Machine-learning estimates, not calculations

face-centered cubic Pt(100) deposited on tetragonal AlInAs2(001) [zincblende (100)] by estimated r2SCAN+rVV10 (remark: this method failed a lab check: work of separation) => work of separation per unit area 2.4 J m⁻²
Fd-3m YPt2(111) on I4/mmm Pt2Si(101) by estimated r2SCAN+rVV10 => work of separation per unit area 3.2 J m⁻²
hexagonal Nb5N6(10-10) deposited on 3C-Ag(100) by estimated r2SCAN+rVV10 => work of separation per unit area 2.2 J m⁻²
Fd-3m Ti2C(110) on I-42m Cu2ZnSiTe4(110) by estimated r2SCAN+rVV10 (remark: this method failed a lab check: work of separation) => work of separation per unit area 3.4 J m⁻²
spinel ZnRh2O4(100) deposited on B1 MgO(100) by estimated r2SCAN+rVV10 => work of separation per unit area 1.5 J m⁻²
anti-ThCr2Si2-type Gd2BiO2(103) deposited on hexagonal Co(10-10) by estimated r2SCAN+rVV10 => work of separation per unit area 2.1 J m⁻²
P6/mmm MgB2(10-11) on Pm-3m ErMg(111) by estimated r2SCAN+rVV10 => work of separation per unit area 2.5 J m⁻²
zircon-type CaCrO4(100) deposited on cubic Cs2TeCl6(111) by estimated r2SCAN+rVV10 => work of separation per unit area 0.4 J m⁻²
B1 NdS(100) deposited on cubic Rb2Se(111) by estimated r2SCAN+rVV10 (remark: this method failed a lab check: work of separation) => work of separation per unit area 0.3 J m⁻²
P4132 Ta3Al2C(100) on P4/mbm Hf3Ge2(100) by estimated r2SCAN+rVV10 => work of separation per unit area 4.9 J m⁻²
tetragonal Bi2O2Se(103) deposited on rhombohedral NaRhO2(10-14) by estimated r2SCAN+rVV10 => work of separation per unit area 1.1 J m⁻²
hexagonal ScB2(11-20) deposited on trigonal Tm2O2S(01-11) by estimated r2SCAN+rVV10 (remark: this method failed a lab check: work of separation) => work of separation per unit area 2 J m⁻²
Pm-3m YPt3(100) on Fm-3m BaTe(100) by estimated r2SCAN+rVV10 (remark: this method failed a lab check: work of separation) => work of separation per unit area 1.6 J m⁻²
monoclinic NbSb2(001) deposited on SiO2(110) [I-42d] by estimated r2SCAN+rVV10 (remark: this method failed a lab check: work of separation) => work of separation per unit area 1.9 J m⁻²
tetragonal V3B2(100) deposited on TiSi2(111) [Fddd] by estimated r2SCAN+rVV10 => work of separation per unit area 4.5 J m⁻²
I4/m Zr5Te4(100) on Fd-3m C(110) by estimated r2SCAN+rVV10 (remark: this method failed a lab check: work of separation) => work of separation per unit area 2.1 J m⁻²